Ca2GeO4(100) contacted by Pt(100) / ML-r²SCAN+rVV10 with HSE06 band edges (remark: this method failed a lab check) / E_c − E_F at the interface: 2.35 eV
HoNiSb(110) contacted by VP(10-10), fit 2 / ML-r²SCAN+rVV10 with HSE06 band edges (remark: this method failed a lab check; 4f levels left out) / E_c − E_F at the interface: 0.17 eV
Mg2Si(110) contacted by Pd(110) / ML-r²SCAN+rVV10 with HSE06 band edges (remark: this method failed a lab check) / E_c − E_F at the interface: 0.28 eV
TiCoSb(100) contacted by Fe2B(001) / ML-r²SCAN+rVV10 with HSE06 band edges (remark: this method failed a lab check) / E_c − E_F at the interface: 0.55 eV